Rb4AsAu3BrF21 (P-1), at 300 K by ML-r²SCAN -> median free path (heat carriers) 4.4 nm
Li5Ca2InSn4Te10 (R3m), at 300 K by ML-r²SCAN -> median free path (heat carriers) 8.0 nm
Ba4CrNpO8 (C2/m), temperature: 300 K by ML-r2SCAN+U -> median free path (heat carriers) 34.6 nm
Tm2Sn2O7 (Fd-3m), temperature: 300 K by ML-r²SCAN -> median free path (heat carriers) 30.9 nm